These calculated values have been blurred a little, so none is exact

Crystal	Symmetry	System	Method	Remark	Result
SnO2	P42/mnm	Na migration by the interstitial mechanism, rutile, charge +1	approximate r2SCAN	-	migration barrier (along [0 0 1]) 0.37 eV
Al2O3	R-3c	C migration by the vacancy mechanism, corundum, on O's site, paired with a vacancy of O, charge 0	approximate HSE06	-	migration barrier (in all three dimensions) 2.44 eV
garnet Y3Al5O12	Ia-3d	migration of the S_O–V_O pair, q = 0	approximate HSE06	At the highest saddle the closed shell isn't the lowest electronic state	migration barrier (along [1 -1 -1]) 3.93 eV
zircon-type HfSiO4	I4_1/amd	migration of the Sb interstitial, q = +3	approximate r2SCAN	-	migration barrier (along [0 0 1]) 1.73 eV